Surrogate-model predictions

| formula | symmetry | case | functional | migration barrier [eV] |
|---|---|---|---|---|
| 3C-SiC | - | Co_i migration, doubly positive | surrogate hybrid DFT (HSE06) | 2.49 |
| ZrO2 | P42/nmc | Ge migration by the interstitial mechanism, tetragonal, charge +2 | ML-predicted DFT (r2SCAN) | 1.77 |
| anatase TiO2 | - | Se_i migration, doubly positive | ML-predicted DFT (r2SCAN) | 1.22 |
| MgO | Fm-3m | Re migration by the vacancy mechanism, rock-salt, on Mg's site, paired with a vacancy of Mg, charge +3 | estimated hybrid DFT (HSE06) | 3.37 |
| α-quartz GeO2 | - | Co_i migration, net charge 0 | surrogate DFT (r2SCAN) | 0.24 |
| CaF2 | Fm-3m | S migration by the vacancy mechanism, fluorite-type, on F's site, paired with a vacancy of F, charge 0 | ML-DFT (r2SCAN) | 1.76 |
| tetragonal SnO | - | Zr_i migration, doubly positive | ML-predicted DFT (r2SCAN) | 1.2 |
| wurtzite AlN | - | Pt_i migration, singly positive | estimated hybrid DFT (HSE06) | 1.2 |
| Y3Al5O12 | Ia-3d | La migration by the interstitial mechanism, garnet, charge +3 | surrogate DFT (r2SCAN) | 1.56 |